Estimates for ideal, clean interfaces

## Fm-3m BaSe(100) on P42/mnm NiF2(100)
surrogate r²SCAN+rVV10 results
work of separation: 0.7 J/m²

## tetragonal FeNi (100) covered by Pu2C3-type Y2C3 (110)
surrogate r²SCAN+rVV10 results
work of separation: 2.81 J/m²

## tetragonal Ta3B2 (111) covered by orthorhombic IrGe (101)
surrogate r²SCAN+rVV10 results
work of separation: 4.5 J/m²

## Pm-3n Cr3Si(110) on I-42d AgInSe2(101)
surrogate r²SCAN+rVV10 results
remark: this method failed a lab check: work of separation
work of separation: 2.77 J/m²

## tetragonal CuAlSe2 (110) covered by orthorhombic perovskite YScO3 (100)
surrogate r²SCAN+rVV10 results
work of separation: 1.44 J/m²

## I4/m Nb4N5(001) on Fm-3m TaN(100)
surrogate r²SCAN+rVV10 results
work of separation: 2.6 J/m²

## Cmcm HfSi2(010) on P42/nmc ZrO2(100)
surrogate r²SCAN+rVV10 results
remark: this method failed a lab check: work of separation
work of separation: 2.67 J/m²

## P42/mnm MoO2(001) on Fm-3m YSb(100)
surrogate r²SCAN+rVV10 results
work of separation: 1.28 J/m²

## hexagonal WB2 (0001) covered by hexagonal Hf2S (0001)
surrogate r²SCAN+rVV10 results
work of separation: 5.86 J/m²

## cubic Li2Te (111) covered by cubic HfN (100)
surrogate r²SCAN+rVV10 results
remark: this method failed a lab check: work of separation
work of separation: 0.68 J/m²

## Fm-3m VN(100) on Pm-3m NbIr3(100)
surrogate r²SCAN+rVV10 results
work of separation: 3.22 J/m²

## rhombohedral RbNdSe2 (10-14) covered by MAX-phase Zr2InN (0001)
surrogate r²SCAN+rVV10 results
remark: this method failed a lab check: work of separation
work of separation: 1.41 J/m²

## Ia-3 Dy2O3(110) on Pnma LaYO3(001)
surrogate r²SCAN+rVV10 results
work of separation: 1.61 J/m²

## monoclinic Ag2ZnSiO4 (010) covered by face-centered cubic Rh (100)
surrogate r²SCAN+rVV10 results
remark: this method failed a lab check: work of separation
work of separation: 2.13 J/m²

## trigonal Ni2In3 (10-10) covered by CuAu-type NbIr (100)
surrogate r²SCAN+rVV10 results
work of separation: 3.48 J/m²

## I4/mmm Y2BiO2(101) on Fm-3m Pd(110)
surrogate r²SCAN+rVV10 results
work of separation: 2.41 J/m²

## trigonal CaMg2Sb2 (0001) covered by hexagonal Mg (10-10)
surrogate r²SCAN+rVV10 results
remark: this method failed a lab check: work of separation
work of separation: 0.8 J/m²

## hexagonal CdS (10-10) covered by tetragonal Ba2ZnN2 (001)
surrogate r²SCAN+rVV10 results
work of separation: 0.99 J/m²

## Ti (0001) on rock salt-type BaO (110)
surrogate r²SCAN+rVV10 results
remark: this method failed a lab check: a work of adhesion's change between two substrates
work of separation: 2.11 J/m²

## cubic SiC2N4 (100) covered by tetragonal LaOBr (001)
surrogate r²SCAN+rVV10 results
work of separation: 0.65 J/m²

## Pm-3m YMg(111) on I4/mmm Na4OI2(001)
surrogate r²SCAN+rVV10 results
remark: this method failed a lab check: work of separation
work of separation: 0.45 J/m²

## monoclinic Cu2GeS3 (010) covered by CsCl-type YAg (110)
surrogate r²SCAN+rVV10 results
remark: this method failed a lab check: work of separation
work of separation: 2.45 J/m²

## cubic C (111) covered by L12 NbRh3 (111)
surrogate r²SCAN+rVV10 results
remark: this method failed a lab check: work of separation
work of separation: 5.21 J/m²

## Pm-3m TlBr(110) on P-3m1 BaMg2As2(0001)
surrogate r²SCAN+rVV10 results
work of separation: 0.66 J/m²

## tetragonal Pt2Si (112) covered by hexagonal NbAu2 (10-11)
surrogate r²SCAN+rVV10 results
work of separation: 3.13 J/m²

## α-GaF3 (10-14) covered by trigonal GeO2 (10-11)
surrogate r²SCAN+rVV10 results
work of separation: 1.48 J/m²

## La (111) on ζ-Fe2N-type W2C (101)
surrogate r²SCAN+rVV10 results
remark: this method has passed no lab check, and failed one on pairs that react
work of separation: 3.24 J/m²

## hexagonal YSi2 (10-11) covered by B32 LiGa (111)
surrogate r²SCAN+rVV10 results
work of separation: 1.17 J/m²

## hexagonal WN (0001) covered by cubic HfB12 (111)
surrogate r²SCAN+rVV10 results
work of separation: 6.99 J/m²

## Fm-3m VN(100) on Pm-3m Cu3Au(110)
surrogate r²SCAN+rVV10 results
work of separation: 1.95 J/m²

## P63mc CdBr2(0001) on Pnma Sr3SiO(100)
surrogate r²SCAN+rVV10 results
work of separation: 0.67 J/m²

## P63/mmc MoS2(0001) on F-43m SiC(111)A
surrogate r²SCAN+rVV10 results
work of separation: 1.13 J/m²